ML estimates for known or invented materials (not simulated directly)

We ran ML-r²SCAN on RbSmInH7 in P21/c and found that its formation energy per atom is -0.30 eV atom⁻¹.